Machine-learning estimates, not calculations

hexagonal lanthanum(III) oxide (P-3m1, #164), nearest-neighbor Zn_La–C_O pair; estimated HSE06; pairing energy (C_O[4+] + Zn_La[-] -> (C_O–Zn_La)[3+], energy cost of separating the pair) 2.62 eV
C (Fd-3m), Sn on C's site next to interstitial N; ML-HSE06 (remark: shallow levels aren't counted); (+/0) thermodynamic transition level above the valence band edge 1.98 eV
HZO (Pc, #7), nearest-neighbor Mn_Zr–Mg_Hf pair, an ordered alloy; ML-predicted HSE06 (remark: shallow levels aren't counted); (4-/5-) thermodynamic transition level above the valence band edge 4.94 eV
ceria (cerium(IV) oxide), nearest-neighbor K_i–Nb_Ce pair; ML-HSE06 (remark: shallow levels aren't counted); (2+/+) thermodynamic transition level above the valence band edge 2.96 eV
3C-silicon carbide (F-43m, #216), nearest-neighbor Zn_C–B_C pair; ML-estimated HSE06; pairing energy (B_C[0] + Zn_C[+] -> (B_C–Zn_C)[+], energy cost of separating the pair) 1.35 eV
diamond-cubic germanium (Fd-3m, #227), nearest-neighbor Zn_Ge–Te_Ge pair; estimated HSE06; pairing energy (Te_Ge[2+] + Zn_Ge[2-] -> (Te_Ge–Zn_Ge)[0], energy cost of separating the pair) 1.45 eV
zircon-type ZrSiO4, nearest-neighbor Lu_Si–Ca_Zr pair; ML-predicted HSE06; pairing energy (neutral pair from neutral constituents, energy cost of separating the pair) 1 eV
bulk 2H-tungsten diselenide, interstitial arsenic (As_i) diffusion, -1 charge state; surrogate r²SCAN; migration barrier 1.18 eV